Machine-learning estimates, not calculations

{"compound": "monoclinic CuAl(001) deposited on anti-Ruddlesden-Popper Ca4P2O(001)", "method": "estimated r2SCAN+rVV10", "remark": "this method failed a lab check: work of separation", "ideal work of separation (W_sep) [J m-2]": 1.69}
{"compound": "tetragonal Cu2ZnSiTe4(103) deposited on hexagonal InN(10-10)", "method": "estimated r2SCAN+rVV10", "ideal work of separation (W_sep) [J m-2]": 0.99}
{"compound": "bcc W(110) deposited on hexagonal NbAu2(11-20)", "method": "estimated r2SCAN+rVV10", "ideal work of separation (W_sep) [J m-2]": 5.32}
{"compound": "orthorhombic ScGe(010) deposited on hexagonal Pd2Si(10-10)", "method": "estimated r2SCAN+rVV10", "ideal work of separation (W_sep) [J m-2]": 2.46}
{"compound": "Y(0001)/rutile-structured TiO2(100) stack", "method": "estimated r2SCAN+rVV10", "remark": "this method failed a lab check: a work of adhesion's change between two substrates", "separation work [J m-2]": 2.62}
{"compound": "β-W(110) deposited on rhombohedral AlF3(10-14)", "method": "estimated r2SCAN+rVV10", "remark": "this method failed a lab check: work of separation", "ideal work of separation (W_sep) [J m-2]": 1.11}
{"compound": "orthorhombic YGe(010) deposited on orthorhombic Cu3Sn(100)", "method": "estimated r2SCAN+rVV10", "ideal work of separation (W_sep) [J m-2]": 1.95}
{"compound": "rhombohedral LaCuO3(11-20) deposited on AlB2-type YbSi2(10-11)", "method": "estimated r2SCAN+rVV10", "ideal work of separation (W_sep) [J m-2]": 3.84}
{"compound": "hexagonal ZrNi3(10-11) deposited on cubic Ir(111)", "method": "estimated r2SCAN+rVV10", "ideal work of separation (W_sep) [J m-2]": 4.81}
{"compound": "orthorhombic CaAg(001) deposited on cubic BaSnO3(110)", "method": "estimated r2SCAN+rVV10", "remark": "this method failed a lab check: work of separation", "ideal work of separation (W_sep) [J m-2]": 2.15}
{"compound": "Pnnm RuSb2(101) on Fm-3m TmN(100)", "method": "estimated r2SCAN+rVV10", "ideal work of separation (W_sep) [J m-2]": 1.48}
{"compound": "hexagonal Hf(10-10) deposited on hexagonal ZrNi3(10-11)", "method": "estimated r2SCAN+rVV10", "ideal work of separation (W_sep) [J m-2]": 5.21}
{"compound": "hexagonal Tc(10-10) deposited on rhombohedral Sb2Te3(0001)", "method": "estimated r2SCAN+rVV10", "remark": "this method failed a lab check: work of separation", "ideal work of separation (W_sep) [J m-2]": 1.78}
{"compound": "Cu3Au(111) on VC(001) (rock salt structure)", "method": "estimated r2SCAN+rVV10", "remark": "this method has passed no lab check, and failed one on pairs that react", "separation work [J m-2]": 2.18}
{"compound": "orthorhombic LaGaO3(110) deposited on cubic ZnS(110)", "method": "estimated r2SCAN+rVV10", "ideal work of separation (W_sep) [J m-2]": 0.8}
{"compound": "Bi(0001)/BeAl2O4(101) stack", "method": "estimated r2SCAN+rVV10", "remark": "this method failed a lab check: a work of adhesion's change between two substrates", "separation work [J m-2]": 0.46}
{"compound": "hexagonal WC(11-20) deposited on rhombohedral InF3(01-12)", "method": "estimated r2SCAN+rVV10", "remark": "this method failed a lab check: work of separation", "ideal work of separation (W_sep) [J m-2]": 2.02}
{"compound": "α-MoB(001) deposited on C15 NdPt2(110)", "method": "estimated r2SCAN+rVV10", "ideal work of separation (W_sep) [J m-2]": 3.29}
{"compound": "cubic TaC(100) deposited on orthorhombic YSi(111)", "method": "estimated r2SCAN+rVV10", "ideal work of separation (W_sep) [J m-2]": 1.66}
{"compound": "Rh(111)/MgB2(10−11) stack", "method": "estimated r2SCAN+rVV10", "remark": "this method has passed no lab check, and failed one on pairs that react", "separation work [J m-2]": 4.2}
{"compound": "α-CdP2(010) deposited on rhombohedral Ga2O3(01-12)", "method": "estimated r2SCAN+rVV10", "ideal work of separation (W_sep) [J m-2]": 0.79}
{"compound": "I41/amd Mo2N(100) on I4/mcm Ni2B(101)", "method": "estimated r2SCAN+rVV10", "ideal work of separation (W_sep) [J m-2]": 3.72}
{"compound": "Fm-3m VN(100) on P-3m1 Sc2C(10-10)", "method": "estimated r2SCAN+rVV10", "ideal work of separation (W_sep) [J m-2]": 2.12}
{"compound": "Fm-3m Rh2P(110) on P6/mmm TiB2(0001)", "method": "estimated r2SCAN+rVV10", "ideal work of separation (W_sep) [J m-2]": 5.33}
{"compound": "P-3m1 Pr2O2S(0001) on Fm-3m HgF2(111)", "method": "estimated r2SCAN+rVV10", "ideal work of separation (W_sep) [J m-2]": 1.78}
{"compound": "tetragonal Mo3B2(110) deposited on trigonal MgI2(0001)", "method": "estimated r2SCAN+rVV10", "remark": "this method failed a lab check: work of separation", "ideal work of separation (W_sep) [J m-2]": 0.37}
{"compound": "Y(0001)/Ti-terminated CaTiO3(010) stack", "method": "estimated r2SCAN+rVV10", "remark": "this method failed a lab check: a work of adhesion's change between two substrates", "separation work [J m-2]": 2.69}
{"compound": "Sr(001)/corundum-structured Al2O3(0001) stack", "method": "estimated r2SCAN+rVV10", "remark": "this method failed a lab check: a work of adhesion's change between two substrates", "separation work [J m-2]": 1.66}
{"compound": "hexagonal HfB2(0001) deposited on rhombohedral Ti5Al2C3(0001)", "method": "estimated r2SCAN+rVV10", "ideal work of separation (W_sep) [J m-2]": 8.42}
{"compound": "α-NdB3O6(10-1) deposited on tetragonal SnF4(001)", "method": "estimated r2SCAN+rVV10", "ideal work of separation (W_sep) [J m-2]": 0.41}
{"compound": "orthorhombic CrB(010) deposited on tetragonal Ba3SiO5(001)", "method": "estimated r2SCAN+rVV10", "remark": "this method failed a lab check: work of separation", "ideal work of separation (W_sep) [J m-2]": 1.18}
{"compound": "tetragonal CuAl2(101) deposited on cubic NaCl(100)", "method": "estimated r2SCAN+rVV10", "remark": "this method failed a lab check: work of separation", "ideal work of separation (W_sep) [J m-2]": 0.27}